{"formula": "KBePO4", "sg": "Pna21", "case": "C on O's site", "xc": "ML-HSE", "remark": "further charges may be stable", "(0/-1) thermodynamic transition level above the valence band edge [eV]": 4.48}
{"formula": "melt-quenched amorphous Co59Ti20Al16Y5", "xc": "ML-r²SCAN", "remark": "a learned potential made the glass", "formation energy per atom [eV/atom]": -0.14}
{"formula": "(011)-oriented LuScTa2O8 surface", "sg": "P-1", "case": "from the bulk band edges", "xc": "ML-r²SCAN", "valence band maximum below the vacuum level [eV]": 7.41}
{"formula": "CaZnF4(001)/ZnAs(010) heterostructure, lattice match 2", "xc": "ML-r2SCAN+rVV10 with HSE06 band edges", "band offset VBM(film) − VBM(substrate) [eV]": -5.73}